At the ML-r²SCAN level, the neutral O vacancy in BeZnO2 [Pna21, no. 33] (O-rich) shows an E_form of 5.3 eV. At the ML-r²SCAN level, a stack with a mixed oxide of molybdenum (50%) and lutetium (50%) between amorphous SiO2 and amorphous HfO2 (remark: a learned potential made the glass; this method failed a lab check; the HfO2 is largely crystalline) shows a Vth shift of -0.11 V. At the ML-r²SCAN level, LaGa2CoGe4 [P21/c] shows an enthalpy of formation of -0.3 eV per atom. According to ML-HSE06, Ce vacancy in Na4CeNp3S8 [R-3m] (remark: further charges may be stable) has an acceptor level (0/-) above Ev of 0.5 eV. According to ML-r²SCAN, La3Sb3Pd2O8 [Cm, no. 8] has a predicted electronic band gap of 0.0 eV. At the ML model of a dielectric-dependent hybrid+SOC level, BaGe0.5Ti0.5O3/SrZrO3, coherently strained to (001)-oriented BaSn0.5Ge0.5O3 (remark: this method failed a lab check) shows a VBO (first layer − the second layer) of 0.7 eV. According to ML-r²SCAN, NbTi3Hg3AgO12 [R-3, no. 148] has an ε_inf of 7.2. At the ML-PBEsol+U level, Zr2Er2O7 [Fd-3m, no. 227] shows an ε_inf of 4.7.